Formula; Symmetry; Method; Adsorption energy of atomic carbon at the GGA-RPBE level [eV]
tetragonal NbPt₂Zn(001) surface; P4/mmm, no. 123; ML-RPBE; 3.01